Task: estimate the ML-HSE06 + SOC result for the interface of InP with Al0.8125Ga0.1875As0.3125P0.6875, strained to GaAs (001) (remark: this method failed a lab check).
Answer: conduction band offset of Al0.8125Ga0.1875As0.3125P0.6875 with respect to InP 0.09 eV

Task: estimate the ML-HSE06 + SOC result for In0.3125Al0.3125Ga0.375P/GaAs on GaAs(001) (remark: this method failed a lab check).
Answer: conduction band offset of GaAs with respect to In0.3125Al0.3125Ga0.375P -0.16 eV